# ML estimates for materials that may not exist (not first-principles results)

ML-r2SCAN run on monoclinic Ta2Ni3S8 (Cm) finished: highest phonon frequency = 427 cm-1
ML-r2SCAN run on MoSe3 (P6/mmm) finished: longitudinal sound speed = 3.6 km/s
ML-r²SCAN+U run on monoclinic Mg5NiW4O11 (C2/c) finished: lead of parallel spins over the best other order = -132 meV per magnetic atom
ML-r²SCAN+rVV10 and r²SCAN run on orthorhombic La3AlS6 (Cmc21) finished: electron polaron mass = 2.0 m_e
ML-r2SCAN run on orthorhombic Cs2PdS2 (Immm), absolute temperature 300 K finished: four phonon percent of heat carrying phonons scattering = 13
ML-r²SCAN shifted to the HSE06 gap + SOC run on trigonal Sr2Be2O2TeSe (P3m1) finished: refractive index at long wavelengths = 2.1
ML-r²SCAN+U run on trigonal YCdCr2O8 (P3m1) finished: formation energy with spin-orbit coupling = -2.1 eV/atom
ML-r2SCAN run on YMg19Au7 (P31c) finished: resistivity times mean free path along worst axis = 25 ×10⁻¹⁶ Ω m²